Bi2CdO2F4 (space group I4mm) by ML-r²SCAN and HSE06 -> electronic permittivity 3.75
tetragonal HgZn3Te4 (space group #121) by ML-HSE06 hybrid DFT -> electronic permittivity 8.1
Rb2Rh(IO3)6 (space group R-3) by ML-HSE06 hybrid DFT -> electronic permittivity 3.77
cubic MnNiCr4O8 (space group #216) by ML-r²SCAN+U and HSE06 -> electronic permittivity 4.65
monoclinic Mg6ZrSn6O20 (space group #9) by ML-r2SCAN meta-GGA -> electronic permittivity 3.64
tetragonal AgCu2TaS4 (space group #111) by ML-r²SCANh -> electronic permittivity 4.89
triclinic TiSnGeO6 (space group #2) by ML-HSE06 hybrid DFT -> electronic permittivity 4.46
rhombohedral UTe15O48 (space group #148) by ML-HSE06 hybrid DFT -> electronic permittivity 4.23
tetragonal Ca3YO3N (space group #121) by ML-r²SCANh -> electronic permittivity 4.19
monoclinic TbTm2Lu3O9 (space group #8) by ML-HSE06 hybrid DFT -> electronic permittivity 3.65
monoclinic LaMoO4 (space group #13) by ML-HSE06, on the structure from r²SCAN -> electronic permittivity 4.82
SrBaSc4O8 (space group Imm2) by ML-r2SCAN meta-GGA -> electronic permittivity 4.27
monoclinic Ba5I6Br4 (space group #15) by ML-r²SCAN+rVV10 and HSE06 -> electronic permittivity 3.60
triclinic C2H14F2Fe2N2O10S2 (space group #2) by ML-HSE06 hybrid DFT -> electronic permittivity 2.58
hexagonal W3MoS8 (space group #187) by ML-r²SCAN and r²SCAN+rVV10 -> electronic permittivity 10.9
C14H24Cl12MnAs8Nb6 (space group Fm-3m) by ML-r²SCAN+rVV10 and HSE06 -> electronic permittivity 4.21
hexagonal CdFe2Se4 (space group #174) by ML-r2SCAN meta-GGA -> electronic permittivity by r2SCAN 9.7
YNb3O6 (space group R-3c) by ML-HSE06 hybrid DFT -> electronic permittivity 7.14
cubic Cs2SnH6 (space group #225) by ML-r2SCAN meta-GGA -> electronic permittivity by r2SCAN 3.04
monoclinic AgCd3PS6 (space group #9) by ML-r2SCAN meta-GGA -> electronic permittivity 5.85
monoclinic KCdSbTe3 (space group #11) by ML-r²SCAN and r²SCAN+rVV10 -> electronic permittivity 9.8
monoclinic Ag2InTaI6 (space group #14) by ML-HSE06 hybrid DFT -> electronic permittivity 6.20
AgCdPS4 (space group Pc) by ML-r2SCAN meta-GGA -> electronic permittivity 5.54
monoclinic La2P2O7F2 (space group #12) by ML-HSE06 hybrid DFT -> electronic permittivity 2.78
BaB2O2(OH)4 (space group P-1) by ML-r2SCAN meta-GGA -> electronic permittivity 2.60
monoclinic lithium hexafluorozirconate (space group #14) by ML-HSE06 hybrid DFT -> electronic permittivity 2.19
orthorhombic Sc4AlN5 (space group #31) by ML-HSE06 hybrid DFT -> electronic permittivity 6.93
cubic B3GaP4 (space group #215) by ML-HSE06 hybrid DFT -> electronic permittivity 9.0
monoclinic samarium arsenate (space group #14) by ML-r2SCAN meta-GGA -> electronic permittivity 3.56
tetragonal BaCaTe2 (space group #141) by ML-HSE06 hybrid DFT -> electronic permittivity 5.58
rhombohedral MgBeSe2 (space group #160) by ML-r²SCAN+rVV10 and HSE06 -> electronic permittivity 4.94
monoclinic Y4In2IrO12 (space group #6) by ML-HSE06 hybrid DFT -> electronic permittivity 4.82